Approximate values from a learned model for possibly hypothetical materials (not simulated directly)

* BaWO4(101) covered by Ni(111): ML-r2SCAN+rVV10 with HSE06 band edges n-type SBH 2.50 eV
* TiTaNbW (Imm2), (101) surface: ML-r²SCAN WF 3.71 eV